Er3Ni7B2 [#82] by ML-r2SCAN -> reflectivity (450 nm) 52.8 %